These calculated values have been blurred a little, so none is exact

* 3C-GaP, O<sub>P</sub>-Zn<sub>Ga</sub>: approximate DFT-HSE06 E<sub>bind</sub> for neutral defects (positive = bound) 2.52 eV
* HfO<sub>4</sub>Si [I4<sub>1</sub>/amd], N<sub>O</sub>-H<sub>i</sub>: approximate DFT-HSE06 (remark: N_O–H_i(+6) may not be converged; the host may rearrange around N_O–H_i(+6); N_O(+5) may not be converged; the host may rearrange around N_O(+5)) E<sub>bind</sub> for (N<sub>O</sub>–H<sub>i</sub>)<sup>6+</sup> formed from N<sub>O</sub><sup>5+</sup> + H<sub>i</sub><sup>+</sup> (positive = bound) -1.27 eV
* La<sub>2</sub>O<sub>3</sub> [P-3m1], interstitial Fe (Fe<sub>i</sub>) diffusion, hexagonal, charge state +3, unpaired electrons: 5: approximate DFT-HSE06 (remark: The lowest form's or the saddle's largest moves, in the smaller cell and then in HSE06, add up to over 0.8 Å, so HSE06's value is less sure) energy barrier for migration within the (0 0 1) plane 0.84 eV
* cubic O<sub>3</sub>Y<sub>2</sub> [Ia-3], F<sub>O</sub>-H<sub>i</sub>: approximate DFT-HSE06 transition level ε(2+/0) measured from the VBM 3.1 eV
* beta-Ga2O3 [C2/m], interstitial H next to interstitial O: approximate DFT-HSE06 transition level ε(2+/+) measured down from the CBM 3.04 eV
* diamond cubic Si [Fd-3m], Ge<sub>Si</sub>-Sb<sub>Si</sub>: approximate DFT-HSE06 E<sub>bind</sub> for p-type limit, E<sub>F</sub> = E<sub>v</sub> (positive = bound) -0.14 eV
* bixbyite In<sub>2</sub>O<sub>3</sub>, W<sub>In</sub>-H<sub>i</sub>: approximate DFT-HSE06 E<sub>bind</sub> for E<sub>F</sub> = E<sub>v</sub> + E<sub>g</sub>/2 (positive = bound) -0.89 eV
* wurtzite GaN [P63mc], Be on Ga's site next to Cd on Ga's site: approximate DFT-HSE06 E<sub>bind</sub> for (Be<sub>Ga</sub>–Cd<sub>Ga</sub>)<sup>-</sup> formed from Be<sub>Ga</sub><sup>-</sup> + Cd<sub>Ga</sub><sup>0</sup> (positive = bound) 0.22 eV